{"formula": "film of Co2FeAl(110) (Fm-3m) on Th3N4(0001) (R-3m)", "xc": "ML-r2SCAN+rVV10", "remark": "this method failed a lab check", "work of interfacial separation [J m⁻²]": 1.95}
{"formula": "I4/mmm Ba4As2O(110) on Fd-3m MgAl2O4(111), fit 2", "xc": "ML-r2SCAN+rVV10", "remark": "this method failed a lab check", "work of interfacial separation [J m⁻²]": 2.42}